Estimated by a model fitted to DFT

compound & space group & system & functional & migration barrier [eV] \\
\hline
AlN & P63mc & Si migration by the vacancy mechanism, wurtzite, on N's site, paired with a vacancy of N, charge +2 & surrogate HSE & 3.61 \\
zircon-type ZrSiO$_4$ & I4$_1$/amd & diffusion of interstitial bromine, 3+ charge state & surrogate HSE & 1.08 \\
Sc2O3 & Ia-3 & C migration by the vacancy mechanism, bixbyite, on O's site, paired with a vacancy of O, charge -2 & ML-predicted r²SCAN & 3.45 \\
GaP & F-43m & Hf migration by the interstitial mechanism, zinc-blende, charge +2 & estimated r²SCAN & 1.72 \\
4H-silicon carbide & P6$_3$mc & diffusion of interstitial tantalum, 3+ charge state & estimated r²SCAN & 2.2 \\
rocksalt magnesium oxide & Fm-3m & diffusion of interstitial chlorine, 1+ charge state & ML-predicted r²SCAN & 1.39 \\
AlAs & F-43m & Zr migration by the interstitial mechanism, zinc-blende, charge +1 & ML-predicted r²SCAN & 2.06 \\
zincblende indium phosphide & F-43m & diffusion of interstitial palladium, 1+ charge state & estimated HSE & 0.55 \\
cuprite cuprous oxide & Pn-3m & diffusion of interstitial cobalt, 1+ charge state & ML-estimated r²SCAN & 0.44 \\
tetragonal zirconia & P4$_2$/nmc & diffusion of interstitial tungsten, 3+ charge state & ML-predicted r²SCAN & 2.36 \\
LaAlO3 & R-3c & Si migration by the interstitial mechanism, rhombohedral, charge +4 & ML-estimated HSE & 2.26 \\
anatase titanium dioxide & I4$_1$/amd & diffusion of interstitial zirconium, 2+ charge state & surrogate r²SCAN & 1.26 \\
bixbyite indium oxide & Ia-3 & diffusion of interstitial iron, 1+ charge state & ML-predicted r²SCAN & 0.56 \\
diamond-cubic carbon & Fd-3m & carbon-vacancy-assisted migration of carbon-site copper, 1- charge state & surrogate HSE & 8 \\
SnO2 & P42/mnm & Cr migration by the interstitial mechanism, rutile, charge +6 & ML-estimated HSE & 1.09 \\
zincblende cadmium telluride & F-43m & diffusion of interstitial boron, 1- charge state & ML-HSE & 0.9 \\
zincblende zinc sulfide & F-43m & diffusion of interstitial tungsten, neutral charge state & ML-estimated r²SCAN & 1.14 \\
rhombohedral yttrium oxyfluoride & R-3m & diffusion of interstitial gold, 1- charge state & ML-r²SCAN & 1.34 \\
zincblende boron arsenide & F-43m & diffusion of interstitial gold, 1- charge state & ML-estimated HSE & 1.47 \\
hexagonal lanthanum oxide & P-3m1 & diffusion of interstitial niobium, 3+ charge state & surrogate r²SCAN & 1.77 \\
θ-alumina & C2/m & diffusion of interstitial molybdenum, 1+ charge state & ML-estimated HSE & 0.64 \\
diamond-cubic silicon & Fd-3m & silicon-vacancy-assisted migration of silicon-site silver, 1+ charge state & ML-predicted HSE & 1.44 \\
fcc aluminum & Fm-3m & diffusion of interstitial oxygen & surrogate r²SCAN & 0.94 \\
ordered ferroelectric HZO & Pc & diffusion of interstitial chromium, neutral charge state & estimated r²SCAN & 1.94 \\